# Neural-network predictions for known or invented materials (not simulated directly)

[ML-DFT (r2SCAN)] ordered Mg0.5Zn0.5 (space group P4/mmm): absorption of a small sphere in water (700 to 1350 nm) = 0.88 μm²/μm³
[ML-DFT (r2SCAN)] BaPtCu4 (space group P-6m2): absorption of a small sphere in water (700 to 1350 nm) = 5.69 μm²/μm³